Neural-network predictions for real and hypothetical materials.

| Crystal | Space group | Theory | Conduction-band spin splitting [meV] |
|---|---|---|---|
| monoclinic SnInSeBrF4 | Cm, no. 8 | ML-r2SCAN + spin-orbit coupling | 0.1 |
| monoclinic AgInPSe3 | P2_1/c, no. 14 | ML-r2SCAN + spin-orbit coupling | 0.0 |
| Ag3LiHf2Se6 | C2/m | ML-r2SCAN + spin-orbit coupling | 0.0 |
| monoclinic B4H14O8P2Zn | C2/c, no. 15 | ML-r2SCAN + spin-orbit coupling | 0.0 |
| Li2AcPO | Cmcm | ML-r2SCAN + spin-orbit coupling | 0.0 |
| triclinic C5H3PO3S | P-1, no. 2 | ML-r2SCAN + spin-orbit coupling | 0.0 |
| Ag4YF7 | C2/m | ML-r2SCAN + spin-orbit coupling | 0.0 |
| monoclinic SnLi4GeO6 | Cc, no. 9 | ML-r2SCAN + spin-orbit coupling | 0.0 |
| triclinic Ge32H28N2O6S2 | P-1, no. 2 | ML-r2SCAN + spin-orbit coupling | 0.0 |
| ZnIn3AsTe4 | P1 | ML-r2SCAN + spin-orbit coupling | 0.7 |
| PbO(SeO3) | Ima2 | ML-r2SCAN + spin-orbit coupling | 78.0 |
| (PH4)(P3O4) | P21/c | ML-r2SCAN + spin-orbit coupling | 0.0 |
| monoclinic CN3SO2F3 | P2_1/c, no. 14 | ML-r2SCAN + spin-orbit coupling | 0.0 |
| Pb18H4Br4B4S4 | P-1 | ML-r2SCAN + spin-orbit coupling | 0.0 |
| SnCl2 | Pnma | ML-r2SCAN + spin-orbit coupling | 0.0 |
| rhombohedral Mo9Sn2Y2Li2O24 | R3m, no. 160 | ML-r2SCAN + spin-orbit coupling | 0.4 |
| tetragonal ThAuNaTe3 | I-4m2, no. 119 | ML-r2SCAN + spin-orbit coupling | 0.7 |
| LaCuMgS3 | P21/m | ML-r2SCAN + spin-orbit coupling | 0.0 |
| triclinic S21H14BrClN2 | P-1, no. 2 | ML-r2SCAN + spin-orbit coupling | 0.0 |
| SrCa2MgF8 | P2/m | ML-r2SCAN + spin-orbit coupling | 0.0 |
| Sr2MgP2 | Cmc21 | ML-r2SCAN + spin-orbit coupling | 0.1 |
| triclinic Bi2Sc2SrSb2O10 | P-1, no. 2 | ML-r2SCAN + spin-orbit coupling | 0.0 |
| LuAgO2 | R-3m | ML-r2SCAN + spin-orbit coupling | 0.0 |
| triclinic C12H17BrO2Pb4 | P-1, no. 2 | ML-r2SCAN + spin-orbit coupling | 0.0 |
| triclinic C28H18N4O8Zn2 | P-1, no. 2 | ML-r2SCAN + spin-orbit coupling | 0.0 |
| trigonal BiMgSrI | P-3m1, no. 164 | ML-r2SCAN + spin-orbit coupling | 0.0 |
| orthorhombic ZnCaF4 | Cmcm, no. 63 | ML-r2SCAN + spin-orbit coupling | 0.0 |
| KGaW2O8 | P-3m1 | ML-r2SCAN + spin-orbit coupling | 0.0 |
| triclinic C12H8CuBrN2 | P-1, no. 2 | ML-r2SCAN + spin-orbit coupling | 0.0 |
| orthorhombic SrPbF4 | Cmc2_1, no. 36 | ML-r2SCAN + spin-orbit coupling | 37.2 |
| monoclinic SbTe2H4N3O3 | P2_1/c, no. 14 | ML-r2SCAN + spin-orbit coupling | 0.0 |
| orthorhombic BiY7Ac8S21O3 | Pnma, no. 62 | ML-r2SCAN + spin-orbit coupling | 0.0 |